Predictions of a model fitted to DFT for possibly hypothetical materials (not first-principles results)

Calculations on monolayer PtS2 on Au(100) with ML-r²SCAN+rVV10 yield an unrelaxed work of adhesion of 0.85 J/m2.
With ML-r²SCAN+rVV10, we obtain for the Ru (10-11)–ML WSe2 interface an unrelaxed work of adhesion of 1.33 J/m2.
With ML-r²SCAN+rVV10, we obtain for the Pd (111)–ML WSSe (S side down) interface an unrelaxed work of adhesion of 1.32 J/m2.
Calculations on monolayer PtTe2 on TaC(100) with ML-r²SCAN+rVV10 yield an unrelaxed work of adhesion of 0.96 J/m2.
With ML-r²SCAN+rVV10, we obtain for the Cd (0001)–ML Bi2Te3 interface an unrelaxed work of adhesion of 0.47 J/m2.
With ML-r²SCAN+rVV10, we obtain for the As (0001)–ML SnS interface an unrelaxed work of adhesion of 0.34 J/m2.
Calculations on the Sb (0001)–ML α-In2Se3 (octahedral In down) interface with ML-r²SCAN+rVV10 yield an unrelaxed work of adhesion of 0.29 J/m2.
With ML-r²SCAN+rVV10, we obtain for the NiAl (110)–ML GeSe interface an unrelaxed work of adhesion of 1.50 J/m2.
Calculations on monolayer SnS on Cu(100) with ML-r²SCAN+rVV10 yield an unrelaxed work of adhesion of 1.10 J/m2.
With ML-r²SCAN+rVV10, we obtain for the TaN (100)–ML PbI2 interface an unrelaxed work of adhesion of 1.66 J/m2.
Calculations on monolayer HfSe2 on NbS2 with ML-r²SCAN+rVV10 yield an unrelaxed work of adhesion of 0.27 J/m2.
With ML-r²SCAN+rVV10, we obtain for the Mo (111)–ML arsenene interface an unrelaxed work of adhesion of 4.41 J/m2.
With ML-r²SCAN+rVV10, we obtain for monolayer GaSe on PtTe an unrelaxed work of adhesion of 0.28 J/m2.
Calculations on the Co (0001)–ML SnO interface with ML-r²SCAN+rVV10 yield an unrelaxed work of adhesion of 1.58 J/m2.
With ML-r²SCAN+rVV10, we obtain for the Co (0001)–ML Bi2Se3 interface an unrelaxed work of adhesion of 1.94 J/m2.
With ML-r²SCAN+rVV10, we obtain for the Ti2CCl2–ML BiOI interface an unrelaxed work of adhesion of 0.23 J/m2.